Machine-learning estimates, not calculations

When interstitial Si, q = -2 in HfZrO4 in Pc (ordered ferroelectric) is calculated with surrogate r2SCAN, the kinetic barrier to long-range diffusion is 1.01 eV.

We ran surrogate HSE06 on a nearest-neighbor pair of a Mn atom at an interstitial site and the N vacancy in w-AlN (remark: shallow levels aren't counted) and found that its ε(+3/+2) measured down from the conduction band edge is 4.42 eV.

We ran ML-predicted r2SCAN on the -1 state of As(O) diffusing via V(O) in monoclinic HfO2 and found that its migration energy is 3.3 eV.

When yttrium on the aluminum site beside manganese on the aluminum site in α-Al2O3 is calculated with ML-HSE06 (remark: shallow levels aren't counted), the transition level above valence band (+1/0) is 2.22 eV.

When a F_i interstitial beside sulfur on the oxygen site in wurtzite ZnO in P63mc is calculated with surrogate HSE06, the fixed-charge binding energy for S_O(0) + F_i(+1) → S_O–F_i(+1) is 1.62 eV.

When a complex of interstitial beryllium and interstitial hydrogen in wurtzite GaN in P63mc is calculated with estimated HSE06, the binding energy with pair and constituents neutral is 2.79 eV.

We ran estimated r2SCAN on the -2 state of vacancy-mediated Nb_Si (V_Si partner) in SiC in P63mc (4H) and found that its migration energy is 3.42 eV.

When Cu at an interstitial site with P substituting for In as its nearest neighbour in zinc-blende InP is calculated with ML-predicted HSE06, the fixed-charge binding energy (q = +1) is 0.72 eV.

We ran ML-HSE06 on Ba at a Ge site paired with Si at an O site in hexagonal GeO2 and found that its binding energy when E_F lies at the host's own trapped hole's level is 3.48 eV.

We ran ML-estimated HSE06 on As on O's site next to F on O's site in wurtzite BeO in P63mc and found that its energy lowering upon pairing, As_O(+1) + F_O(+1) → As_O–F_O(+2) is -0.22 eV.

When As substituting for O paired with an extra, interstitial H atom in α-quartz SiO2 is calculated with ML-estimated HSE06, the binding energy evaluated at mid-gap is 2.95 eV.

When La on Sc's site next to N on O's site in cubic Sc2O3 is calculated with ML-estimated HSE06, the binding energy (positive if they attract) (La_Sc(0) + N_O(-1) → La_Sc–N_O(-1)) is 0.02 eV.

When O-site N with an adjacent O vacancy [+3] in β-Ga2O3 is calculated with ML-predicted r2SCAN, the migration barrier is 1.88 eV.

When C replacing a N atom paired with Ga substituting for Si in β-Si3N4 is calculated with ML-estimated HSE06, the complex binding energy, C_N(-1) + Ga_Si(-1) → C_N–Ga_Si(-2) is -1.05 eV.

We ran ML-estimated r2SCAN on interstitial vanadium diffusion in lanthanum aluminate in No. 167 (rhombohedral, 1+ charge state) and found that its migration barrier is 1.59 eV.

When Pd(i)^+3 in In2O3 (bixbyite) is calculated with ML-HSE06, the kinetic barrier to long-range diffusion is 1.11 eV.

We ran surrogate HSE06 on Be on Zr's site next to interstitial Ni in monoclinic ZrO2 (remark: shallow levels aren't counted) and found that its -1/-2 thermodynamic level below the CBM is 1.45 eV.

When one F atom in an interstitial position and Mo at a site normally held by Ca on neighbouring sites in fluorite CaF2 is calculated with ML-predicted HSE06, the binding energy of the 0 complex is 0.71 eV.

When F on O's site next to Zr on Hf's site in zircon-type HfSiO4 is calculated with surrogate HSE06, the pair binding energy (F_O(-1) + Zr_Hf(-1) + e⁻ → F_O–Zr_Hf(-3)) is 0.04 eV.

When Au in interstitial configuration carrying total charge +1 in BN in F-43m (zinc-blende) is calculated with ML-r2SCAN, the energy barrier for diffusion (excluding formation) is 1.42 eV.

When substitutional As on the In sublattice paired with a Sn atom occupying an In site in InGaZnO4 in P2/m (an ordered alloy) is calculated with ML-estimated HSE06, the defect-pair binding energy for As_In(+2) + Sn_In(+1) → As_In–Sn_In(+3) is -0.58 eV.

When a nearest-neighbor pair of a H_i interstitial and Li at a Si site in silicon is calculated with ML-predicted HSE06 (remark: shallow levels aren't counted), the ε(0/-2) above the valence band maximum is 1.09 eV.

We ran ML-estimated r2SCAN on migration of interstitial W in Y2O3 in Ia-3 (bixbyite, charge +1) and found that its migration enthalpy is 1.89 eV.

We ran ML-estimated r2SCAN on vanadium hopping between interstitial positions in rutile titania (+2 charge state) and found that its migration barrier is 1.52 eV.

We ran ML-estimated HSE06 on Ga replacing an As atom next to P substituting for Ga in zinc-blende GaAs and found that its binding energy associated with Ga_As(-1) + P_Ga(+2) → Ga_As–P_Ga(+1) is 1.56 eV.

When the Be_C substitutional defect directly beside a single Na interstitial in C in Fd-3m is calculated with surrogate HSE06, the binding energy (positive if they attract) (Be_C(-1) + Na_i(+1) → Be_C–Na_i(0)) is 2.31 eV.

We ran estimated HSE06 on the C_P-Fe_i pair in zinc-blende GaP (remark: shallow levels aren't counted) and found that its transition level below conduction band (0/-1) is 0.57 eV.